Al0.125Ga0.875P0.625Sb0.375/InAsP (P content 87.5%) heterostructure on InP(001)
functional: ML-HSE06 + SOC
remark: this method failed a lab check
conduction band offset of InAs0.125P0.875 with respect to Al0.125Ga0.875P0.625Sb0.375: -0.4 eV

Al0.0625Ga0.9375As0.375P0.625/GaAs heterostructure on Ge(110)
functional: ML-HSE06 + SOC
remark: this method failed a lab check
conduction band offset of GaAs with respect to Al0.0625Ga0.9375As0.375P0.625: -0.2 eV

In0.0625Al0.9375As0.0625P0.9375/In0.25Al0.75P on GaAs(001)
functional: ML-HSE06 + SOC
remark: this method failed a lab check
conduction band offset of In0.25Al0.75P with respect to In0.0625Al0.9375As0.0625P0.9375: 0.1 eV

GaAsSb (Sb content 62.5%)/In0.875Ga0.125As0.1875P0.8125 heterostructure on InP(001)
functional: ML-HSE06 + SOC
remark: this method failed a lab check
conduction band offset of In0.875Ga0.125As0.1875P0.8125 with respect to GaAs0.375Sb0.625: -0.3 eV